Surrogate-model predictions

{"formula": "YGa₂ (101̄1) (P6/mmm) with a TaNi₃ (010) (Pmmn) overlayer", "xc": "ML-r2SCAN+rVV10", "interfacial work of separation [J/m2]": 3.56}
{"formula": "Fm-3m Ir(111) on Pmn21 AgCd2GaS4(100)", "xc": "ML-r2SCAN+rVV10", "remark": "this method failed a lab check: work of separation", "interfacial work of separation [J/m2]": 1.79}